Approximate values: calculated results with some random noise added.

Based on approximate HSE06 + spin-orbit coupling, the segregation energy ΔE_seg vs. bulk for wide sample 2 of the Si/amorphous Ti0.50Si0.50 junction with Si replaced by S at site 1 of the film (coordination shell of 2 Ti and 4 Si) is estimated at about -2.47 eV.
The segregation energy ΔE_seg vs. bulk that approximate r²SCAN (VASP, relaxed) assigns to the C-doped a-Ti0.50(Si,Ge)0.50/Si0.5Ge0.5 contact stack (wide sample 3, dopant occupying Ge site 17 in the film, next to 5 Ti, 1 Ge and 3 Si) is -2.15 eV.
According to approximate HSE06 + spin-orbit coupling, the segregation energy ΔE_seg vs. bulk for the arsenic impurity occupying silicon site 1 in plane 4, surrounded by 4 Si, at an amorphous Ti0.50Si0.50 contact on silicon (sample 14) equals -0.5 eV.
Going by approximate HSE06 + spin-orbit coupling, the segregation energy ΔE_seg vs. bulk for the boron impurity occupying silicon site 1 in plane 4, surrounded by 4 Si, at an amorphous Co0.50Si0.50 contact on silicon (sample 3) should be -0.23 eV.
Based on approximate r²SCAN (Ansatz, on VASP's structure), the segregation energy ΔE_seg vs. bulk for B for Si in plane 1 (site 1, with 2 Ti and 3 Si as neighbours) at a contact of amorphous Ti0.50Si0.50 on Si, sample 15 is estimated at -1.00 eV.
Approximate r²SCAN (Ansatz, on VASP's structure) segregation energy ΔE_seg vs. bulk for the B-for-Si substitution in layer 1 of a-Ti0.50Si0.50/Si interface sample 7 (site 3, NN: 4 Ti + 2 Si): about -0.27 eV.
We report the approximate r²SCAN (VASP, unrelaxed) segregation energy ΔE_seg vs. bulk for silicon contacted by amorphous Ti0.50Si0.50 (wide sample 3) with the Si atom at site 7 of plane 1 (first neighbours: 5 Ti, 2 Si) replaced by S as -2.1 eV.
